Surrogate-model predictions

{"compound": "baddeleyite-type hafnium oxide", "system": "complex of a scandium substitutional on hafnium and a silicon substitutional on hafnium", "method": "estimated HSE06 hybrid DFT", "remark": "shallow levels aren't counted", "charge-state transition level (0/-) referenced to the VBM [eV]": 0.98}